# Properties predicted by machine learning for materials that may not exist

- Sc5Si3 on Si(001), with segregated P: ML-r2SCAN with HSE06 band edges (remark: this method failed a lab check) electron barrier 0.19 eV
- ScNi5 on InGaP2(110): ML-r2SCAN with HSE06 band edges (remark: this method failed a lab check) electron barrier 0.73 eV
- VB/Si(100) interface, with interfacial C: ML-r2SCAN with HSE06 band edges (remark: this method failed a lab check) electron barrier 0.53 eV
- AgZn/O-terminated diamond(110) interface: ML-r2SCAN with HSE06 band edges (remark: this method failed a lab check) electron barrier 3.48 eV
- TiB on Si(111): ML-r2SCAN with HSE06 band edges (remark: this method failed a lab check) electron barrier 0.39 eV
- Ni2B/GaSb(110) interface: ML-r2SCAN with HSE06 band edges (remark: this method failed a lab check) electron barrier 0.27 eV
- YRh/BAs(001) interface: ML-r2SCAN with HSE06 band edges (remark: this method failed a lab check) electron barrier 1.13 eV
- Mo3Ga/AlN(000-1) interface: ML-r2SCAN with HSE06 band edges (remark: this method failed a lab check) electron barrier 2.62 eV
- AuZn/β-Ga2O3(010) interface: ML-r2SCAN with HSE06 band edges (remark: this method failed a lab check) electron barrier 0.82 eV
- Mg/diamond(111) interface: ML-r2SCAN with HSE06 band edges (remark: this method failed a lab check) electron barrier 4.26 eV
- ZrBi on AlGaSb2(001): ML-r2SCAN with HSE06 band edges (remark: this method failed a lab check) electron barrier 0.38 eV
- Ti3SiC2/Ge(100) interface: ML-r2SCAN with HSE06 band edges (remark: this method failed a lab check) electron barrier 0.47 eV
- ZrMo2/3C-SiC(100) interface: ML-r2SCAN with HSE06 band edges (remark: this method failed a lab check) electron barrier 0.42 eV
- ZrZn2/InGaAs2(110) interface: ML-r2SCAN with HSE06 band edges (remark: this method failed a lab check) electron barrier -0.20 eV
- Hf2Si/InGaAs2(001) interface: ML-r2SCAN with HSE06 band edges (remark: this method failed a lab check) electron barrier -0.09 eV
- Pt2Te3/diamond(100) interface: ML-r2SCAN with HSE06 band edges (remark: this method failed a lab check) electron barrier 4.19 eV